Estimates from a network trained on simulations.

Crystal; Symmetry; Functional; Static k value
Ca3H8IN4P3; P-1; ML-r2SCAN; 7.5
N2OZr2; I-4; ML-r2SCAN; 28.7
Cd3IrO6; R-3c; ML-HSE06; 19.4
Ba2La2Mo2NiO12; R-3; ML-r2SCAN+U and HSE06; 27.0
Ba3Al2As4; Pnma; ML-HSEsol; 17.7
B3BaLiSe6; Cc; ML-r2SCAN; 7.8
F6K5MnO5TaZr; P4; ML-PBEsol+U; 30.3
distrontium stannate; Cmce; ML-PBEsol+U; 18.7
C3N6Na4Sr; Im-3m; ML-r2SCAN; 8.2
calcium pyroniobate; P-1; ML-HSE06; 11.5
Mo2O12RbS2Sm; Pbcn; ML-r2SCAN; 8.8
BaLa2O2RaTe3; C2/m; ML-r2SCAN and r2SCAN+rVV10; 15.7
O14Se2SmTe3Tl; P4/nnc; ML-r2SCAN; 14.6
Ba3HN4Re; I4/mcm; ML-HSE06; 18.6
Al4AsP3; P-43m; ML-r2SCAN; 9.9
tricalcium magnesium disilicate; P2_1/c; ML-r2SCAN; 13.6
yttrium oxide bromide; C2/m; ML-HSE06; 8.8
Al15MoO48Y16; P-1; ML-r2SCAN; 16.2
AgCoO8S2; P-1; ML-r2SCAN+U and HSE06; 10.3
γ-nickel(II) orthosilicate; -; ML-r2SCAN+U and HSE06; 8.1
TlIn2NS2; I-4m2; ML-HSEsol; 23.2
ytterbium stannate pyrochlore; -; ML-r2SCAN; 16.3
N4P4Sc2Si3Y2; R-3m; ML-r2SCANh; 16.9
silver(I) phosphate; R3c; ML-r2SCAN; 10.4
F5NaOY2; I-4m2; ML-r2SCAN and HSE06; 10.1
RbNaY2O4; P63/mmc; ML-r2SCAN; 13.7
YMg3Bi3; R-3; ML-r2SCAN and r2SCAN+rVV10; 21.6
AgCoSe2; R3m; ML-r2SCAN and PBEsol+U; 22.3
Ca8Zn7BeO16; Cm; ML-r2SCAN; 14.3
Li6Zn5Ge5O16; Pmn21; ML-r2SCAN; 7.9
orthorhombic neodymium orthochromite; -; ML-r2SCAN+U and HSE06; 17.3
Rb2CdCr4O14·2H2O; P-1; ML-r2SCAN; 6.21